# Predictions of a model fitted to DFT for real and hypothetical materials

With ML-r²SCAN + spin-orbit coupling, we obtain for BiYTl$_{2}$Se$_{4}$ (P2/m) a valence-band spin splitting of 0.0 meV. With ML-r2SCAN, we obtain for Sn$_{3}$Zn$_{6}$Sr$_{2}$ (R$\bar{3}$c) an imaginary part of the interband dielectric function at 1.5 eV of 29. Calculations on PdRb$_{2}$Ge$_{2}$Cl$_{12}$ (C2/m) with ML-HSE06 yield a predicted direct band gap of 3.1 eV. With ML-r2SCAN, we obtain for In$_{2}$Pt$_{3}$Te (Cmcm) a ρ × λ (best axis) of 14 ×10⁻¹⁶ Ω m². Calculations on Mn$_{4}$CoO$_{8}$ (R$\bar{3}$m) with ML-r²SCAN+U yield a Young modulus of 153 GPa. With ML-r²SCAN+rVV10, we obtain for Bi$_{2}$Sn$_{2}$Pd$_{3}$ (R$\bar{3}$m) a transverse speed of sound of 1.3 km/s. Calculations on Tc$_{4}$Ga$_{2}$Li$_{2}$CsBr$_{17}$ (Pm) with ML-r²SCAN+rVV10 yield a longitudinal speed of sound of 2.4 km/s. Calculations on Bi$_{4}$Te$_{3}$S$_{3}$ (R3m) with ML-r²SCAN and r²SCAN+rVV10 yield a real part of the refractive index of 4.2. Calculations on Ga$_{3}$AgBa$_{2}$ (Fmmm) with ML-r2SCAN yield a C66 of 19 GPa. With ML-r²SCAN shifted to the HSE06 gap, we obtain for Hg₂SrFr₃F₉ (P-3m1, No. 164) a n at 589 nm of 1.6. Calculations on the (1 2 1) surface of Fe$_{2}$K$_{3}$Se$_{4}$ (Pnma) (from the bulk band edges) with ML-r²SCAN+rVV10 yield a CBM depth below vacuum of 2.9 eV. With ML-r2SCAN, we obtain for Ti4NiPtIn2 (P-6m2) a C12 of 108 GPa. With ML-r²SCAN+rVV10, we obtain for ScLa$_{4}$Te$_{5}$ (R$\bar{3}$m) an imaginary part of the interband dielectric function at 1.5 eV of 3.0. Calculations on TaSrCsO$_{4}$ (Pnma) with ML-r2SCAN yield a minimum phonon thermal conductivity of 0.57 W/(m K). Calculations on Au$_{2}$VScNd$_{2}$ (Pmm2) with ML-r2SCAN yield a C12 of 60 GPa. Calculations on Hf3Zr12Cu2Pd15Au22 (Immm) with ML-r2SCAN yield an imaginary part of the dielectric function at 633 nm of 18. With ML-r²SCAN+U+rVV10 and HSE06, we obtain for FeTlI$_{4}$ (Pnna) a vibrational part of the static dielectric constant of 4.3. With ML-r²SCAN+rVV10, we obtain for Ag$_{3}$Tb$_{2}$CsTe$_{5}$ (Cmcm) an effective electron mass in the c direction of 1.1 m0. Calculations on GaZn$_{4}$Ag$_{5}$ (P1) with ML-r2SCAN yield a mean imaginary dielectric constant ε₂ due to interband transitions at wavelengths of 800 to 2500 nm of 42. Calculations on V$_{Sr}^{×}$ in strontium hexaboride (Pm$\bar{3}$m) (Sr-rich) with ML-r2SCAN yield an unrelaxed formation energy E$_{f}$ of 6 eV. Calculations on GdAu3O6 (R-3) with ML-r²SCAN shifted to the HSE06 gap yield a Δn(λ → ∞) of 0.3. With ML-r²SCAN+rVV10, we obtain for BaAgZnSb2 (I-4m2) an imaginary part of the dielectric function at 633 nm of 12. Calculations on V$_{2}$NpAgO$_{8}$ (C2/m) with ML-r2SCAN yield a separation of the two highest valence bands in the VBM spin channel of 0.16 eV. With ML-r2SCAN, we obtain for Ni$_{2}$Cr$_{2}$AsP$_{4}$ (P$\bar{6}$m2) a Poisson's ratio of 0.24.